# ML estimates for possibly hypothetical materials (not calculations)

| crystal | symmetry | case | theory | result |
|---|---|---|---|---|
| WSc3N | Pm-3m | (221) surface | ML-DFT-r2SCAN | surface energy per unit area 1.6 J m-2 |
| BaBi7PAu5 | P21/m | - | ML-DFT-r2SCAN | bulk elastic modulus 55 GPa |
| CuZn2V2O8 | Cm | - | ML-r2SCAN, quasi-harmonic to first order | r²SCAN orientation-averaged coefficient of linear thermal expansion at 300 K 6 ppm/°C |
| InLiSi2N4 | Pc | - | ML-DFT-r2SCAN | isotopically pure average lattice thermal conductivity at 300 K (r2SCAN, BTE) 36 W/m-K |